Formula; Space group; Theory; Result
Cs8K3RbY4F24; Fm-3m; ML-r²SCAN; hole effective mass 12.4 m_e
Mg3Ge2O5(OH)4; P31m; ML-r2SCAN+U+rVV10; hole effective mass 4.7 m_e
BaCa3Pd4F24; Cm; ML-r2SCAN+U; hole effective mass 19.0 m_e
tricalcium aluminate (Ca3Al2O6); I4/mmm; ML-r²SCAN; hole effective mass 1.08 m_e
H21C18NO6; R3m; ML-r²SCAN; hole effective mass 11.5 m_e
Zr3Sb4Pd2S14; P63mc; ML-r2SCAN+rVV10; hole effective mass 1.47 m_e
Ho3CoO6; P2/m; ML-r²SCAN; hole effective mass 7.4 m_e
Na3PO4; Fm-3m; ML-r²SCAN; hole effective mass 8.1 m_e
Rb3Ti2P5S18; P-1; ML-r2SCAN+rVV10; hole effective mass 4.0 m_e
CsCoC4O4; I-4; ML-r²SCAN; hole effective mass 17.0 m_e
FrRbTe; P4/nmm; ML-r2SCAN+rVV10; hole effective mass 2.23 m_e
Cs3RbOs2F12; P21; ML-r2SCAN+rVV10; hole effective mass 40 m_e
MgB12C2; Pm; ML-r²SCAN; hole effective mass 0.71 m_e
GaAuThTe3; Cmcm; ML-r2SCAN+rVV10; hole effective mass 0.55 m_e
BaP6N12H4; Fmm2; ML-r²SCAN; hole effective mass 3.7 m_e
BaCe(BO3)2; R-3; ML-r²SCAN; hole effective mass 2.80 m_e
Ba2MnHfO6; Fm-3m; ML-r2SCAN+U; hole effective mass 2.28 m_e
Al4Bi4Te9Se3; P1; ML-r2SCAN+rVV10; hole effective mass 0.90 m_e
Th3TeO8; Cm; ML-r2SCAN+rVV10; hole effective mass 2.67 m_e
Sr2Ca3SF8; P-3m1; ML-r²SCAN; hole effective mass 3.13 m_e
Li4Cd3F10; I4/mmm; ML-r²SCAN; hole effective mass 3.08 m_e
Na2AgGaI4; R3; ML-r2SCAN+rVV10; hole effective mass 1.37 m_e
Ac2Np2N7; Fd-3m; ML-r²SCAN; hole effective mass 2.57 m_e
BiSbTeSe2; R3m; ML-HSE06 with spin-orbit coupling where it matters, averaged at 300 K, over all directions; direction-averaged hole mass from HSE06 0.233 m_e
Na2N2Te; R-3m; ML-r2SCAN+rVV10; hole effective mass 1.26 m_e
NaTlTiO3; C2/c; ML-r²SCAN; hole effective mass 1.48 m_e
Ag2HgSiSe2S2; P-1; ML-r2SCAN+rVV10; hole effective mass 1.13 m_e
LaAgTe2; P3m1; ML-r2SCAN+rVV10; hole effective mass 0.68 m_e
Be2SnGeP4; Pmn21; ML-r²SCAN; hole effective mass 0.39 m_e
Zn2OSe; P21/c; ML-r2SCAN+rVV10; hole effective mass 0.84 m_e
NbHS2; R3m; ML-HSE06 with spin-orbit coupling where it matters, averaged at 300 K, over all directions; direction-averaged hole mass from HSE06 0.83 m_e
Nd8YCr7O24; P-1; ML-r2SCAN+U; hole effective mass 6.3 m_e